Machine-learning estimates, not calculations

Ga substituting for Al as a nearest neighbour of the N-on-O substitution in θ-Al2O3 was studied in ML-HSE06, where its binding energy associated with Ga_Al(0) + N_O(-1) → Ga_Al–N_O(-1) equals 0.17 eV.

Within estimated HSE06, an interstitial vanadium atom adjacent to a substitutional sulfur atom in Si is found to have a binding energy (positive if they attract) (S_Si(+1) + vanadium_i(+1) → S_Si–vanadium_i(+2)) of 0.74 eV.

Within ML-HSE06, an Ag atom occupying a Ga site next to Sn substituting for Ga in wurtzite GaN is found to have a pair binding energy for a Fermi level at the valence band's top of -0.07 eV.

Gallium on the aluminum site beside an iron atom occupying an aluminum site in wurtzite AlN (P63mc) was studied in ML-HSE06, where its binding energy in the neutral charge state equals -0.02 eV.

Within ML-predicted HSE06, Si at a site normally held by Hf with the Li interstitial as its nearest neighbour in monoclinic HfO2 (P21/c) is found to have a binding energy (positive if they attract) (Si_Hf(-1) + Li_i(+1) → Si_Hf–Li_i(0)) of 1.08 eV.

A nearest-neighbor pair of a Mg atom occupying a Zn site and Cd substituting for Zn in ZnTe (F-43m) was studied in surrogate HSE06, where its binding energy with the Fermi level at the conduction band's bottom equals 0.06 eV.